Surrogate-model predictions

ML-predicted r2SCAN+rVV10 predicts that LaOS (111) (Cmce) on top of TlAgTe (100) (Pnma) has a W_sep of 0.6 J m-2. ML-predicted r2SCAN+rVV10 predicts that NiSi (111) (Pnma) on top of ThS2 (100) (Pnma) (remark: this method failed a lab check: work of separation) has a W_sep of 1.3 J m-2. ML-predicted r2SCAN+rVV10 predicts that HfMo2 (110) (Fd-3m) on top of Au (111) (Fm-3m) has a W_sep of 4.1 J m-2. ML-predicted r2SCAN+rVV10 gives Co2FeAl (110) (Fm-3m) on top of IrO2 (100) (P4_2/mnm) a W_sep of 3.2 J m-2. ML-predicted r2SCAN+rVV10 gives BaS (100) (Fm-3m) on top of AlInP2 (001) (P-4m2) [zincblende (100)] a W_sep of 0.7 J m-2. ML-predicted r2SCAN+rVV10 gives CuPd(110) on GaN(10−10) (wurtzite structure) (remark: this method failed its lab check) a W_sep of 2.2 J m-2. ML-predicted r2SCAN+rVV10 predicts that TmAu (110) (Pm-3m) on top of Ge (111) (Fd-3m) (remark: this method failed a lab check: work of separation) has a W_sep of 2.3 J m-2. ML-predicted r2SCAN+rVV10 predicts that Pm-3m Pd3Sn(111) on Fd-3m Ge(100) (remark: this method failed a lab check: work of separation) has a W_sep of 2.2 J m-2. ML-predicted r2SCAN+rVV10 gives PtAl (111) (P2_13) on top of Hf3Al3C5 (0001) (P6_3/mmc) a W_sep of 3.6 J m-2. ML-predicted r2SCAN+rVV10 predicts that Ti3AlN (100) (Pm-3m) on top of K2Te (110) (Fm-3m) (remark: this method failed a lab check: work of separation) has a W_sep of 0.8 J m-2. ML-predicted r2SCAN+rVV10 gives ScRh3 (100) (Pm-3m) on top of CuAl (10-1) (C2/m) a W_sep of 5.1 J m-2. ML-predicted r2SCAN+rVV10 gives RuO2 (110) (P4_2/mnm) on top of Ir (100) (Fm-3m) a W_sep of 2.6 J m-2. ML-predicted r2SCAN+rVV10 gives Pm-3m LiTl(110) on P-31c Ti6O(10-10) a W_sep of 2.3 J m-2. ML-predicted r2SCAN+rVV10 predicts that Fm-3m Cs2TeBr6(111) on Fm-3m Li2S(111) has a W_sep of 0.3 J m-2. ML-predicted r2SCAN+rVV10 predicts that Dy (0001) (P6_3/mmc) on top of PrH2 (110) (Fm-3m) has a W_sep of 1.9 J m-2. ML-predicted r2SCAN+rVV10 gives Ru (10-11) (P6_3/mmc) on top of Fe2B (101) (I4/mcm) a W_sep of 4.9 J m-2. ML-predicted r2SCAN+rVV10 predicts that MoO2 (001) (P4_2/mnm) on top of BN (100) (F-43m) (remark: this method failed a lab check: work of separation) has a W_sep of 3.6 J m-2. ML-predicted r2SCAN+rVV10 predicts that CuAu (001) (P4/mmm) on top of AlInAs2 (112) (P-4m2) [zincblende (110)] (remark: this method failed a lab check: work of separation) has a W_sep of 1.9 J m-2. ML-predicted r2SCAN+rVV10 predicts that the PtCoO2 (11−20) (delafossite type)/Ce (001) interface (remark: this method has passed no lab check, and failed one on pairs that react) has a W_sep of 4.6 J m-2. ML-predicted r2SCAN+rVV10 gives R32 Ni3Se2(01-12) on P-3m1 CaMg2Bi2(0001) (remark: this method failed a lab check: work of separation) a W_sep of 0.5 J m-2. ML-predicted r2SCAN+rVV10 gives Fm-3m TbAs(100) on Fm-3m K2Te(111) (remark: this method failed a lab check: work of separation) a W_sep of 0.4 J m-2. ML-predicted r2SCAN+rVV10 gives ZrSi2 (001) (Cmcm) on top of Rb2ZnCl4 (001) (Pnma) (remark: this method failed a lab check: work of separation) a W_sep of 0.5 J m-2. ML-predicted r2SCAN+rVV10 gives Ta2C (0001) (P-3m1) on top of ZrS (001) (P4/nmm) a W_sep of 2.5 J m-2. ML-predicted r2SCAN+rVV10 predicts that CoSn (10-10) (P6/mmm) on top of NiSi2 (111) (Fm-3m) has a W_sep of 2.4 J m-2. ML-predicted r2SCAN+rVV10 predicts that Fd-3m Ge(111) on Pbcm CaNb2O4(010) has a W_sep of 1.4 J m-2. ML-predicted r2SCAN+rVV10 gives MgGeAs2 (100) (I-42d) on top of Rb2HgO2 (001) (I4/mmm) a W_sep of 0.6 J m-2. ML-predicted r2SCAN+rVV10 predicts that ThSe (100) (Fm-3m) on top of Hf5Al3N (10-10) (P6_3/mcm) has a W_sep of 1.7 J m-2. ML-predicted r2SCAN+rVV10 gives YZn (111) (Pm-3m) on top of Ta5Si3 (110) (I4/mcm) a W_sep of 3.3 J m-2. ML-predicted r2SCAN+rVV10 gives IrO2 (101) (P4_2/mnm) on top of Pd (110) (Fm-3m) a W_sep of 2.3 J m-2. ML-predicted r2SCAN+rVV10 gives Ir (100) (Fm-3m) on top of PbBr2 (001) (Pnma) (remark: this method failed a lab check: work of separation) a W_sep of 1.2 J m-2. ML-predicted r2SCAN+rVV10 gives LuMg (110) (Pm-3m) on top of Pd7Se2 (10-1) (P2_1/c) a W_sep of 4 J m-2. ML-predicted r2SCAN+rVV10 gives the Y-terminated YB2 (0001) (aluminium diboride type)/Co (0001) interface (remark: this method has passed no lab check, and failed one on pairs that react) a W_sep of 3.4 J m-2.